These notes report only estimates from a machine-learned model of what the named methods would give, not calculations or measurements. Some random noise has been added.

The ML-estimated HSE06 data give the neutral binding energy (referenced to the two isolated neutral defects, positive if pairing is favoured) for a complex of H occupying one N site and Sb occupying one Al site at nearest-neighbour separation in wurtzite AlN as about 4.1 eV.
Estimated work of separation (relaxed separated slabs minus the joined interface, per unit area, with the impurity on its preferred side) for Ir(111) bonded to Sr-ended orthorhombic perovskite-type SrHfO3(010) with 4.0 atoms of S per square nanometre in between (remark: not checked against measurements) (ML-estimated r2SCAN): about 0.4 J/m2.
Here the segregation energy (energy change on moving the dopant from inside the semiconductor to its most stable interface site) for interstitial Ni at the interface that Si(001) forms with NbS (remark: an idealized interface) is given by ML-estimated r2SCAN as -1.07 eV.
If ML-estimated HSE06 is used for one Fe atom in place of a host Si atom paired with a single Y atom replacing Si at nearest-neighbour distance in SiGe, ordered as zinc blende (the real alloy is random), the resulting neutral-pair binding energy is about 0.92 eV.
The table lists the ML-estimated HSE06 pair binding energy (energy of the isolated neutral defects minus that of the neutral pair) for Cd on the Ge sublattice adjacent to one Sc atom in an interstitial position in SiGe (F-43m) as 2.4 eV.
When the As-on-Si substitution at the boundary between Si(111) and a film of Pd2Ge (remark: an idealized interface) is treated with ML-estimated r2SCAN, the interface segregation energy (referenced to the dopant inside the semiconductor, negative if the best interface site attracts it) is -0.29 eV.
Estimated relaxed work of separation (impurity left on the energetically preferred surface) for polar orthorhombic hafnia-type HfO2(110) coated with Cd(0001), with F at 0.45 monolayer coverage at the boundary (remark: not checked against measurements) (ML-estimated r2SCAN): 1.7 J/m2.
Result for the first-neighbour pair formed by Al at an interstitial site and the Zr_B substitutional defect in BAs, ML-estimated HSE06 level, binding energy (separated minus paired, all defects neutral): 2.02 eV.
In this work, the film-substrate work of separation (including relaxation, with the impurity remaining on the surface where it is more stable) for a film of Co(0001) on fluorite-type ThO2(111) with 7.4 B atoms per square nanometre at the interface (remark: not checked against measurements) at the ML-estimated r2SCAN level is 1.85 J/m².
The ML-estimated r2SCAN+rVV10 data give the interfacial work of separation for the Hf(0001)-on-ZrO2(210) (polar orthorhombic hafnia structure) interface carrying 1.4e15 atoms/cm² of P (remark: this method failed a lab check: a work of adhesion's change between two substrates) as 0.59 J/m².
The short answer is that the ML-estimated HSE06 pair binding strength (energy by which the neutral pair lies below its separate neutral constituents) for a pair of adjacent defects in SiGe (F-43m) comprising a single vanadium atom replacing Si and an extra Ni atom between lattice sites is 0.9 eV.
With exchange and correlation described by ML-estimated r2SCAN, the segregation energy (negative when the best interface site is more stable than a site inside the semiconductor) for Bi substituting for Si at the interface of amorphous Al0.9Mg0.1O1.45 on SiGe(001) (remark: an idealized interface; a learned potential made the glass) is -0.77 eV.
For the C interstitial at the plane of contact between Sc5Si3 and SiGe(001) (remark: an idealized interface), the interfacial segregation energy at the ML-estimated r2SCAN level of theory is -3.2 eV.
As for substitutional Sb at the interface of amorphous Si0.6Ca0.4O1.16N0.29 on SiGe(001) (remark: an idealized interface; a learned potential made the glass), the segregation energy (energy change on moving the dopant from inside the semiconductor to its most stable interface site) with ML-estimated r2SCAN comes out at -0.65 eV.
This section concerns SiGe, ordered as zinc blende (the real alloy is random) containing F substituting for Si and the Bi_Si substitutional defect as nearest neighbours (remark: all defects neutral), whose binding energy in ML-estimated HSE06 is about 0.9 eV.
System: the nearest-neighbour configuration of Sb at a site normally held by C and a single Cu atom replacing Si in 3C-SiC; functional: ML-estimated HSE06; pair dissociation energy (energy needed to split the neutral pair into isolated neutral defects): 3.80 eV.
